Surrogate-model predictions for materials that may not exist (not simulated directly)

Crystal & Space group & Functional & Remark & Amorphous limit of the lattice thermal conductivity [W m-1 K-1] \\
\hline
orthorhombic molybdenum manganese boride (Mo$_{3}$Mn$_{2}$B$_{6}$) & Pmmn, No. 59 & ML-DFT-r2SCAN & probably metallic, and in good metals electrons carry most of the heat & 2.32 \\
orthorhombic europium yttrium oxide (EuY$_{4}$O$_{7}$) & Pmn2$_{1}$, No. 31 & ML-DFT-r2SCAN & - & 1.15 \\